Machine-learning estimates, not calculations

At the ML-predicted r2SCAN+rVV10 level, a face-centered cubic Ag (100)/tetragonal HfH₂ (101) junction shows an ideal work of separation (W_sep) of 2 J m-2.

According to ML-predicted r2SCAN+rVV10, P4/mmm Ba2Nb5O9(001) on Pnma BiCuS2(001) (remark: this method failed a lab check: work of separation) has an ideal work of separation (W_sep) of 1.2 J m-2.

According to ML-predicted r2SCAN+rVV10, Ti (0001)/Ti-terminated PbTiO₃ (100) (tetragonal perovskite type) (remark: this method failed a lab check: a work of adhesion's change between two substrates) has a separation work of 3.6 J m-2.

According to ML-predicted r2SCAN+rVV10, a perovskite Ti₃AlN (111)/face-centered cubic Ni (100) junction has an ideal work of separation (W_sep) of 5.1 J m-2.

According to ML-predicted r2SCAN+rVV10, Ag (001)/RuO₂ (110) (rutile type) (remark: this method has passed no lab check, and failed one on pairs that react) has a separation work of 1.5 J m-2.

According to ML-predicted r2SCAN+rVV10, Cmcm ZrSi(001) on I-42d CuPN2(110) (remark: this method failed a lab check: work of separation) has an ideal work of separation (W_sep) of 2.5 J m-2.

At the ML-predicted r2SCAN+rVV10 level, CoAl (110)/NiSi₂ (111) (fluorite type) (remark: this method has passed no lab check, and failed one on pairs that react) shows a separation work of 3.1 J m-2.

At the ML-predicted r2SCAN+rVV10 level, In (101)/SnO (001) (litharge type) (remark: this method failed a lab check: a work of adhesion's change between two substrates) shows a separation work of 0.4 J m-2.

At the ML-predicted r2SCAN+rVV10 level, a bcc Mo (110)/orthorhombic PtF₄ (110) junction (remark: this method failed a lab check: work of separation) shows an ideal work of separation (W_sep) of 4.3 J m-2.

According to ML-predicted r2SCAN+rVV10, an orthorhombic CaAg (111)/cubic Pd₃Sn (100) junction has an ideal work of separation (W_sep) of 2.9 J m-2.

According to ML-predicted r2SCAN+rVV10, a β-In₂S₃ (001)/tetragonal Cu₂WS₄ (001) junction has an ideal work of separation (W_sep) of 0.3 J m-2.

According to ML-predicted r2SCAN+rVV10, a trigonal Ti₂O (101̄0)/scheelite-type ZrGeO₄ (001) junction (remark: this method failed a lab check: work of separation) has an ideal work of separation (W_sep) of 3.2 J m-2.

According to ML-predicted r2SCAN+rVV10, a FeB-type ZrGe (001)/hexagonal TaB₂ (0001) junction has an ideal work of separation (W_sep) of 3.8 J m-2.

According to ML-predicted r2SCAN+rVV10, a L12 VIr₃ (100)/tetragonal BaNb₇O₉ (001) junction has an ideal work of separation (W_sep) of 2.1 J m-2.

At the ML-predicted r2SCAN+rVV10 level, I4/mcm Ta5Si3(110) on F-43m TiCoSb(110) (remark: this method failed a lab check: work of separation) shows an ideal work of separation (W_sep) of 3.2 J m-2.

At the ML-predicted r2SCAN+rVV10 level, a cubic AlAs (110)/perovskite NdScO₃ (100) junction shows an ideal work of separation (W_sep) of 1.9 J m-2.

At the ML-predicted r2SCAN+rVV10 level, an orthorhombic YGe (001)/monoclinic Ta₂Te₃ (201̄) junction shows an ideal work of separation (W_sep) of 0.9 J m-2.

At the ML-predicted r2SCAN+rVV10 level, an orthorhombic Mg₂SiO₄ (100)/trigonal SrMg₂Sb₂ (101̄1) junction shows an ideal work of separation (W_sep) of 0.9 J m-2.

At the ML-predicted r2SCAN+rVV10 level, Pnnm CuSe2(010) on Cc Cu2GeS3(010) (remark: this method failed a lab check: work of separation) shows an ideal work of separation (W_sep) of 1 J m-2.

According to ML-predicted r2SCAN+rVV10, Co (0001)/C (0001) (graphite structure) (remark: this method failed its lab check) has a separation work of 0.3 J m-2.

At the ML-predicted r2SCAN+rVV10 level, P4/mmm NbRu(101) on P6/mmm YSi2(10-10) shows an ideal work of separation (W_sep) of 3.4 J m-2.

At the ML-predicted r2SCAN+rVV10 level, a monoclinic LaTaO₄ (100)/α-SrTa₂O₆ (100) junction shows an ideal work of separation (W_sep) of 1.4 J m-2.

According to ML-predicted r2SCAN+rVV10, a fcc Rh (110)/tetragonal Ba₂SnO₄ (001) junction (remark: this method failed a lab check: work of separation) has an ideal work of separation (W_sep) of 1 J m-2.

According to ML-predicted r2SCAN+rVV10, R-3m Sb(0001) on R-3m RbTbSe2(0001) (remark: this method failed a lab check: work of separation) has an ideal work of separation (W_sep) of 0.2 J m-2.